Surrogate-model predictions

Pm-3m LaPb3(100) on P-31m PbSb2O6(10-12) by surrogate r²SCAN+rVV10 (remark: this method failed a lab check: work of separation) => work of separation per unit area 2.2 J/m^2
hexagonal C(0001)/Ti<sub>2</sub>GaN(0001) by surrogate r²SCAN+rVV10 => work of separation per unit area 2.2 J/m^2
TbMg(110)/LaGaO<sub>3</sub>(100) by surrogate r²SCAN+rVV10 (remark: this method failed a lab check: work of separation) => work of separation per unit area 2.3 J/m^2
PrCd(100)/PaN(100) by surrogate r²SCAN+rVV10 => work of separation per unit area 1.8 J/m^2
Fe<sub>3</sub>Al<sub>2</sub>Si<sub>4</sub>(001)/RbHoS<sub>2</sub>(0001) by surrogate r²SCAN+rVV10 (remark: this method failed a lab check: work of separation) => work of separation per unit area 0.3 J/m^2
P-6m2 WN(0001) on Pm-3n Nb3Sn(111) by surrogate r²SCAN+rVV10 => work of separation per unit area 5.3 J/m^2
P21/c Bi2O3(010) on I41/a BaWO4(101) by surrogate r²SCAN+rVV10 => work of separation per unit area 0.8 J/m^2
FeAl<sub>6</sub>(100)/NbAs(001) by surrogate r²SCAN+rVV10 => work of separation per unit area 3.9 J/m^2
Pm-3m Ti3AlC(110) on P4/nmm BiOI(001) by surrogate r²SCAN+rVV10 (remark: this method failed a lab check: work of separation) => work of separation per unit area 1.3 J/m^2
CuAl(001)/V<sub>8</sub>N(100) by surrogate r²SCAN+rVV10 => work of separation per unit area 3.9 J/m^2
Ta<sub>4</sub>N<sub>5</sub>(100)/β-W(111) by surrogate r²SCAN+rVV10 => work of separation per unit area 4.7 J/m^2
SiTe<sub>2</sub>(01-11)/FeS<sub>2</sub>(100) by surrogate r²SCAN+rVV10 (remark: this method failed a lab check: work of separation) => work of separation per unit area 0.9 J/m^2